Predictions of a model fitted to DFT for real and hypothetical materials.

With ML-HSE06 hybrid DFT, we obtain for Mg5Pt3SrTe [P-3m1, #164] a predicted band gap of 0.00 eV.
With ML-HSE06 hybrid DFT, we obtain for MnIrO4 [Cmmm] a predicted band gap of 0.00 eV.
With ML-HSE06 hybrid DFT, we obtain for Mn3Li4O7 [P-1, #2] a predicted band gap of 2.86 eV.
With ML-HSE06 hybrid DFT, we obtain for SnCaSe2O6 [C2/c, #15] a predicted band gap of 3.99 eV.